Approximate values from a learned model for known or invented materials:

Crystal, Symmetry, Case, Functional, Remark, Result
Sc2O2S(0001) contacted by Mg(10-10), -, -, ML-r2SCAN+rVV10 with HSE06 band edges, this method failed a lab check, electron Schottky barrier 0.4 eV
Si0.89B0.11O1.08N0.58 glass, -, -, ML-r2SCAN+rVV10, a learned potential made the glass, mass density 2.5 g/cm³
"Bi2GeO5(110) with a TaAs2(10-1) overlayer, coincidence cell 2", -, -, ML-r2SCAN+rVV10, this method failed a lab check, work of separation (WoS) 0.6 J/m2
GdTeI, "P-1, No. 2", -, ML-r2SCAN+rVV10, -, predicted band-gap energy 1.7 eV
Sc2Ti6N7, P4332, -, ML-r²SCAN, -, bulk modulus B 237 GPa
S51As36Se13 glass, -, -, ML-r2SCAN+D3, a learned potential made the glass, energy of formation 0.0 eV atom⁻¹
SrGa2SeS3, Fddd, "Ga on Se's site, in the growth that favours it most", ML-r2SCAN with HSE06 band edges, further charges may be stable, defect formation enthalpy with the Fermi energy at midgap 2.4 eV
SrC–a-HfO2 interface, -, -, ML-r²SCAN, a learned potential made the glass, unrelaxed interfacial separation energy per unit area 2.4 J/m2